Surrogate-model predictions

Compound, Space group, System, Functional, Remark, Result
θ-Al2O3, -, Ga substituting for Al next to a single Br atom replacing O, estimated HSE06, shallow levels aren't counted, charge transition level (+2/+1) below the conduction band minimum 6.43 eV
SiC, -, "+2 state of Ca_C–V_C pair, 3C", surrogate r2SCAN, -, migration barrier 5.44 eV
quartz-type GeO2, -, Sb occupying one Ge site directly beside Ga at a site normally held by Ge, ML-HSE06, -, energy released by the reaction Ga_Ge(-1) + Sb_Ge(+1) → Ga_Ge–Sb_Ge(0) 0.87 eV
ZnTe, F-43m, "vacancy-mediated oxygen diffusion, zinc-blende, on Te's site, paired with a vacancy of Te, charge 0", estimated r2SCAN, -, migration barrier 2.05 eV
α-quartz SiO2, -, vacancy left by a missing O atom directly beside substitutional Sn on the Si site, surrogate HSE06, shallow levels aren't counted, transition level above valence band (0/-1) 6.23 eV
monoclinic HfO2, -, aluminum substituting for hafnium paired with an As_O substitution, ML-HSE06, shallow levels aren't counted, +4/+2 level relative to the VBM 2.06 eV
germanium, -, Li_Ge substitution beside Au at a Ge site, surrogate HSE06, -, binding energy (positive if they attract) (between neutral defects) 1.71 eV
bixbyite Y2O3, -, As at a site normally held by O in the first coordination shell of Ca occupying one Y site, ML-predicted HSE06, shallow levels aren't counted, transition level above valence band (+4/+2) 1.4 eV
zinc-blende AlAs, F-43m, nearest-neighbor pair of an O_i interstitial and substitutional S on the As sublattice, ML-HSE06, -, binding energy (positive if they attract) (Fermi level at mid-gap) 0.27 eV
"hafnon, HfSiO4", -, Na on the Hf sublattice adjacent to the Sn_Si substitutional defect, ML-estimated HSE06, -, binding energy for E_F pinned at the valence band's top 0.2 eV
zinc-blende BN, -, Ta at a site normally held by B in the first coordination shell of a single N vacancy, ML-estimated HSE06, shallow levels aren't counted, thermodynamic +1/0 level above the valence band 3.22 eV
C, Fd-3m, Cu on C's site next to interstitial Cl, ML-predicted HSE06, -, binding energy (positive if they attract) (Fermi level at the conduction band's bottom) 2.28 eV